# Output of a DFT surrogate for materials that may not exist

At the ML-r2SCAN level, orthorhombic Hf₉Al₂₀Zn₃Ga₄ (No. 65) shows a shear modulus of elasticity of 82 GPa.